Rough figures, taken from calculations and perturbed at random

Formula; Symmetry; Case; Method; Remark; Result
ordered Hf0.5Zr0.5O2; Pc; Ta substituting for Hf adjacent to C substituting for O (TaHf–CO), ordered arrangement of the alloy atoms; approximate HSE06 hybrid DFT; -; binding energy (positive if they attract) (C_O(-2) + Ta_Hf(+1) → C_O–Ta_Hf(-1)) 1.05 eV
monoclinic gallium oxide; -; Hf substituting for Ga adjacent to Ca substituting for Ga (HfGa–CaGa); approximate HSE06 hybrid DFT; -; binding energy (positive if they attract) (Ca_Ga(0) + Hf_Ga(+1) → Ca_Ga–Hf_Ga(+1)) 0.34 eV
diamond (carbon); -; H interstitial adjacent to N at a substitutional site (H_i–N_C); approximate HSE06 hybrid DFT; -; binding energy (positive if they attract) (Fermi level at mid-gap) 2.91 eV
bixbyite indium oxide; Ia-3; H interstitial adjacent to an In vacancy (H_i–V_In); approximate HSE06 hybrid DFT; the host may rearrange around v_In–H_i(+1); binding energy (positive if they attract) (v_In(0) + H_i(+1) → v_In–H_i(+1)) 1.35 eV
h-BN; P63/mmc; B on N's site next to C on N's site; approximate HSE06 hybrid DFT; -; binding energy (positive if they attract) (between neutral defects) 0.68 eV
cuprous oxide (Cu2O); Pn-3m; H interstitial adjacent to Na substituting for Cu (H_i–Na_Cu); approximate HSE06 hybrid DFT; -; binding energy (positive if they attract) (Na_Cu(0) + H_i(+1) → Na_Cu–H_i(+1)) 0.61 eV
hafnon (hafnium silicate); -; Si on the Hf site adjacent to N substituting for O (SiHf–NO); approximate HSE06 hybrid DFT; -; binding energy (positive if they attract) (N_O(+3) + Si_Hf(0) → N_O–Si_Hf(+3)) 3.62 eV
hexagonal lanthanum oxide; -; native O interstitial adjacent to F substituting for O (O_i–F_O); approximate HSE06 hybrid DFT; the host may rearrange around F_O–O_i(+2); binding energy (positive if they attract) (F_O(+1) + O_i(+1) → F_O–O_i(+2)) -0.62 eV
m-hafnium oxide; -; H interstitial adjacent to W substituting for Hf (H_i–W_Hf); approximate HSE06 hybrid DFT; some electrons of W_Hf–H_i(-3) may be the host's own; binding energy (positive if they attract) (W_Hf(-1) + H_i(-1) + e⁻ → W_Hf–H_i(-3)) 0.32 eV
germanium (Ge); -; Ga at a substitutional site adjacent to Al at a substitutional site (GaGe–AlGe); approximate HSE06 hybrid DFT; Al_Ge–Ga_Ge(0) may not be converged; binding energy (positive if they attract) (Al_Ge(-1) + Ga_Ge(-1) + 2 h⁺ → Al_Ge–Ga_Ge(0)) -0.28 eV
aluminum nitride (AlN); -; Ga substituting for Al adjacent to Be substituting for Al (GaAl–BeAl); approximate HSE06 hybrid DFT; -; binding energy (positive if they attract) (Fermi level at the conduction band's bottom) 0.02 eV
wurtzite GaN; P63mc; C on Ga's site next to P on N's site; approximate HSE06 hybrid DFT; "C_Ga–P_N(+1) can rearrange into a lower defect; C_Ga–P_N can rearrange into a lower defect"; binding energy (positive if they attract) (Fermi level at mid-gap) 1.27 eV
IGZO (InGaZnO4); P2/m; Zn vacancy adjacent to an O vacancy (VZn–VO), ordered arrangement of the alloy atoms; approximate HSE06 hybrid DFT; -; binding energy (positive if they attract) (v_O(+2) + v_Zn(-2) → v_O–v_Zn(0)) 1.85 eV
4H-silicon carbide; P63mc; F interstitial adjacent to Ga substituting for Si (F_i–Ga_Si); approximate HSE06 hybrid DFT; -; binding energy (positive if they attract) (Ga_Si(-1) + F_i(-1) → Ga_Si–F_i(-2)) -0.04 eV
silicon (Si); -; Cl interstitial adjacent to Ge at a substitutional site (Cl_i–Ge_Si); approximate HSE06 hybrid DFT; -; binding energy (positive if they attract) (between neutral defects) 0.42 eV
alpha-alumina; R-3c; Zr substituting for Al adjacent to C substituting for Al (ZrAl–CAl); approximate HSE06 hybrid DFT; "C_Al–Zr_Al(-4) has rearranged away from the named sites; the host may rearrange around C_Al–Zr_Al(-4); the host may rearrange around C_Al(-3)"; binding energy (positive if they attract) (C_Al(-3) + Zr_Al(-1) → C_Al–Zr_Al(-4)) 4.42 eV
baddeleyite (zirconia); -; La substituting for Zr adjacent to Ge substituting for Zr (LaZr–GeZr); approximate HSE06 hybrid DFT; -; binding energy (positive if they attract) (Ge_Zr(-2) + La_Zr(-1) → Ge_Zr–La_Zr(-3)) -0.01 eV
beta-Si3N4; P63/m; C on N's site next to C on Si's site; approximate HSE06 hybrid DFT; -; binding energy (positive if they attract) (between neutral defects) 0.61 eV
2H-MoS2; P63/mmc; O on S's site next to Ta on Mo's site; approximate HSE06 hybrid DFT; -; binding energy (positive if they attract) (between neutral defects) 0.44 eV
zinc-blende GaAs; F-43m; Cu on Ga's site next to Zn on Ga's site; approximate HSE06 hybrid DFT; -; binding energy (positive if they attract) (Cu_Ga(0) + Zn_Ga(-1) + h⁺ → Cu_Ga–Zn_Ga(0)) 0.32 eV
gallium phosphide (GaP); -; O substituting for P adjacent to N substituting for P (OP–NP); approximate HSE06 hybrid DFT; -; binding energy (positive if they attract) (N_P(0) + O_P(+1) → N_P–O_P(+1)) 0.19 eV
α-quartz silica; -; As substituting for Si adjacent to Al substituting for Si (AsSi–AlSi); approximate HSE06 hybrid DFT; -; binding energy (positive if they attract) (Al_Si(-1) + As_Si(-1) → Al_Si–As_Si(-2)) -1.15 eV
anatase (titanium dioxide); -; H interstitial adjacent to Mg substituting for Ti (H_i–Mg_Ti); approximate HSE06 hybrid DFT; -; binding energy (positive if they attract) (Mg_Ti(-2) + H_i(+1) → Mg_Ti–H_i(-1)) 0.52 eV
zirconium silicate (ZrSiO4); I41/amd; H interstitial adjacent to F substituting for O (H_i–F_O); approximate HSE06 hybrid DFT; -; binding energy (positive if they attract) (F_O(0) + H_i(-1) → F_O–H_i(-1)) 1.11 eV